compound & symmetry & system & theory & remark & result \\
\hline
amorphous 29.9La2O3–28.6ZrO2–22.1HfO2–19.5TeO2 (mol%) & - & - & ML-r2SCAN+rVV10 & a learned potential made the glass & formation energy per atom (E_form) -3.32 eV/atom \\
CsAu2Mg & R-3m & (10-14) surface & ML-r2SCAN & - & surface energy 0.34 J/m^2 \\
Y2GaIrSe6 & R-3c, rhombohedral & - & ML-r2SCAN+rVV10 & without LO-TO splitting & highest Γ-point phonon frequency 250 1/cm \\
W2OsC3(0001) surface & P63/mmc, hexagonal & - & ML-r2SCAN & - & work function 4.64 eV \\
LaMoTaO(102) surface & P4/nmm, tetragonal & - & ML-r2SCAN & - & surface energy 1.62 J/m^2 \\
Si0.875Ge0.03125Sn0.09375/Si0.1875Ge0.8125 on Si(001) & - & - & ML-HSE06+SOC & this method failed a lab check & conduction-band edge of Si0.1875Ge0.8125 above that of Si0.875Ge0.03125Sn0.09375 0.33 eV \\
CsBiZnSe3 & Cmcm, orthorhombic & - & ML-r2SCAN and r2SCAN+rVV10 & - & static εr 33.4 \\
amorphous Ni71Mg15B14 oxynitride with 33% N & - & - & ML-r2SCAN+rVV10 & a learned potential made the glass & formation energy per atom (E_form) -1.15 eV/atom \\
amorphous 54.4Lu2O3–25.6TiO2–14.4MgO–5.6Al2O3 (mol%) & - & - & ML-r2SCAN+rVV10 & a learned potential made the glass & material density 7.77 g/cm3 \\
Y3Si12BN20 & P212121 & at 300 K & ML-r2SCAN & - & lattice thermal conductivity κl in the absence of isotopic disorder 3.4 W/(m K) \\
1L-WS2 in contact with TiSe2 & - & - & ML-r2SCAN+rVV10 & - & rigid work of separation 0.28 J/m^2 \\
AgCd2GaSe4 & I-42m, tetragonal & Tm_Cd defect & ML-HSE06 & further charges may be stable; 4f levels left out & transition level ε(+/0) measured from the VBM 1.44 eV \\